formula & space group & system & theory & median phonon mean free path for heat conduction [nm] \\
\hline
Zr3TeMo4O18 & I-42d & at 300 K & ML-r2SCAN meta-GGA & 8.7 \\